Properties predicted by machine learning for known or invented materials:

## CdGa4Sb4Se (space group R3m)
ML-r²SCAN+rVV10 results
stiffness matrix element C12: 34 GPa

## HfMnNi2P4 (space group Pmm2)
ML-r2SCAN results
stiffness matrix element C12: 84 GPa

## Ca2Y2Rh3 (space group R-3m)
ML-r2SCAN results
stiffness matrix element C12: 52 GPa

## MgFe2Co (space group P2/m)
ML-r2SCAN results
stiffness matrix element C12: 75 GPa